Rough figures, taken from calculations and perturbed at random

## HfZrO4 in Pc, no. 7, complex formed by Si on the Hf site and Al on the Hf site (Si_Hf–Al_Hf), long-range-ordered alloy
approximate HSE06 hybrid DFT results
remark: the host may rearrange around Al_Hf–Si_Hf(+1); the host may rearrange around Al_Hf–Si_Hf(+2)
charge-state transition level (2+/+) referenced to the VBM: 0.62 eV

## monoclinic HfO2, complex formed by an O vacancy and Al on the Hf site (V_O–Al_Hf)
approximate HSE06 hybrid DFT results
remark: at or just beyond a band edge in HSE06
charge-state transition level (2-/3-) referenced to the VBM: 5.94 eV

## sapphire (Al2O3), C on the Al site (C_Al)
approximate HSE06 hybrid DFT results
charge-state transition level (2+/+) referenced to the VBM: 0.75 eV

## 4H-SiC, complex formed by P on the Si site and F on the C site (P_Si–F_C)
approximate HSE06 hybrid DFT results
charge-state transition level (+/0) referenced to the VBM: 2.41 eV